* CuBe$_2$ (I4/mmm, no. 139), (110) surface plane: ML-r2SCAN meta-GGA surface energy per unit area 1.9 J/m²
* FrNbO2F2 (P1), (11-1) surface: ML-DFT (PBEsol) surface energy per unit area 0.3 J/m²